Surrogate-model predictions (not calculations).

ML-PBEsol run on Ti2Ni3Ag (P-3m1) finished: shear modulus = 48.6 GPa
ML-r²SCAN run on Sn6SiC4 (Cmcm) finished: bulk modulus = 76 GPa
ML-r²SCAN with HSE06 band edges run on ZrIr2/Ge (001) (remark: this method failed a lab check) finished: electron barrier = 0.43 eV
ML-r²SCAN run on rhenium in aluminum at 550 K finished: free energy of segregation to grain boundaries = -0.30 eV